crystal; space group; theory; absorption cross section per particle volume (C_abs/V) for a small sphere immersed in water, 400 to 700 nm [μm²/μm³]
orthorhombic Zr5Al3Zn2Sn; Pbcm, No. 57; ML-r2SCAN; 14